A fitted model's guesses for known or invented materials (not calculations):

When rhombohedral La4Zn2Ni3Ge2Pt17 [R3m] is calculated with ML-r2SCAN, the plasma frequency is 2.52 eV. We ran ML-r2SCAN+rVV10 on monoclinic Co2RhS6 [C2/m] and found that its plasma frequency is 1.98 eV.